## YRu5 (space group P6/mmm)
ML-r²SCAN results
width of the photon-energy range with hyperbolic dispersion: 0.00 eV